Estimates, from a fitted model

Columns: ML-estimated volume per atom [Å³]; ML-estimated linear thermal expansion coefficient [ppm/°C]; ML-estimated thermal conductivity [W/(m K)]; ML-estimated elastic modulus [gigapascals]
La0.3Lu0.9Sr2.7RuO7.31: 13.78, 9.6, 1.8, 167
PbSClNO: 19.37, 21.8, 0.74, 36.5
NdLiSiS4: 21.3, 13.7, 1.2, 60
CaScGaSiO6: 11.47, 7.4, 3.9, 186
LuHfGe (P4/nmm): 21.4, 9.6, 11, 142
Ba3CoPO7: 15.90, 12.0, 1.5, 88
ordered Na0.5Li2.5GdSe3O12: 13.38, 17.8, 1.7, 59
Eu2BN2Cl (Pnma): 19.48, 12.5, 3.5, 71
Cs2Se3Mo2O16: 16.58, 23.3, 1.4, 41.5
GdGeAs3: 22.4, 10.4, 1.9, 86
LiPF6·3H2O: 9.79, 31.6, 1.0, 27.3
ReAg4Te2O8: 15.10, 17.5, 0.59, 43.7
Sr7PbN6: 21.2, 14.5, 1.5, 77
MgNi3: 12.44, 13.9, 36, 156
FeMn2Si2Rh5: 13.43, 10.4, 18, 210
KH6C6N4: 10.90, 31.1, 3.4, 18.7
Sb2ONF11: 14.61, 29.1, 1.0, 20.9
SrCuAs2O7: 13.51, 9.0, 2.5, 85
NaY2ReO6 (P21/c): 12.24, 11.1, 2.6, 152
Rb2SnHgS4: 28.6, 27.0, 0.70, 27.7
Tb3Ta3O11: 12.57, 8.6, 2.7, 202
Cs4P11Al2O20F: 17.02, 18.6, 1.8, 48.3
NbP2NO7: 14.38, 11.2, 3.2, 76
TmZnCuTe3: 26.7, 13.3, 1.2, 53